Note: every value here is a machine-learned estimate of the named method's result; none was calculated or measured. Some random noise has been added.

If you need the dopant segregation energy (best interface site relative to the semiconductor interior, negative if the interface is preferred) for the PdGe/Si(111) heterointerface hosting vanadium at an interstitial site (remark: an idealized interface), estimated r2SCAN gives -1.7 eV.
The interface segregation energy (referenced to the dopant inside the semiconductor, negative if the best interface site attracts it) obtained with estimated r2SCAN for a single Ni interstitial at the buried interface of CaSi-covered Ge(110) (remark: an idealized interface) is -1.0 eV.
In estimated r2SCAN, the interfacial dopant segregation energy associated with Se at a site normally held by Si in the interfacial region of FeB4/Si(110) (remark: an idealized interface) is -1.91 eV.
Note on substitutional Te sitting between the TiRh3 film and the Si(001) surface (remark: an idealized interface): interface segregation energy with estimated r2SCAN is -1.89 eV.
In the case of an interface between LaPt2 and Ge(111) containing a substitutional Si atom (remark: an idealized interface), the bulk-to-interface transfer energy (dopant energy at the best interface site minus that in the semiconductor) from estimated r2SCAN is -0.8 eV.
For the Ru_i defect where Sc meets Ge(110) (remark: an idealized interface), the solute segregation energy (energy with the dopant at its preferred interface site less that with it in the semiconductor) at the estimated r2SCAN level of theory is -3.23 eV.
The predicted segregation energy (energy change on moving the dopant from inside the semiconductor to its most stable interface site) for the Hf5Ga3/SiGe(110) heterointerface hosting the Mn interstitial (remark: an idealized interface), using estimated r2SCAN, is -3.8 eV.
The entry for interstitial Mn at the interface between amorphous Al0.6Hf0.4O1.7 and SiGe(001) (remark: an idealized interface; a learned potential made the glass) records the estimated r2SCAN bulk-to-interface transfer energy (dopant energy at the best interface site minus that in the semiconductor) as -0.2 eV.
For an extra Fe atom between lattice sites at an interface site in the HfN/Si(001) stack (remark: an idealized interface), the estimated r2SCAN best-site segregation energy (interface minus semiconductor interior) is about -2.35 eV.
Here the bulk-to-interface transfer energy (dopant energy at the best interface site minus that in the semiconductor) for Nb at an interstitial site placed at the PdGa5-on-Si(110) interface (remark: an idealized interface) is given by estimated r2SCAN as about -1.9 eV.
